Machine-learning estimates for known or invented materials (not first-principles results)

formula, space group, theory, remark, result
amorphous Ge58As35Si7 oxide, -, ML-r2SCAN+rVV10, a learned potential made the glass, Young modulus 45.9 GPa
tetragonal Li2La2Zn3InGa4, P-4m2, ML-r²SCAN, -, electrical resistivity at 300 K 21.1 μΩ cm